Estimates from a network trained on simulations for materials that may not exist (not calculations)

| Compound | Functional | Remark | Density [g/cm³] |
|---|---|---|---|
| a-Ti₀.₄₄Al₀.₃₆Hf₀.₂Ox | ML-r2SCAN+rVV10 | a learned potential made the glass | 5.02 |